A fitted model's guesses for materials that may not exist (not calculations):

crystal & space group & system & theory & remark & result \\
\hline
tetragonal Al2SiSe & #122 & Se vacancy defect, growth conditions giving the lowest defect formation energy & ML-r2SCAN+rVV10 with HSE06 band edges & further charges may be stable & formation energy at the VBM for charge state 0 2.58 eV \\
Ba2CaAl2Sb4 & C2/m & at 300 K & ML-r2SCAN+rVV10 & - & heat-capacity-weighted relative anharmonic linewidth (% of phonon frequency) 1.42 \\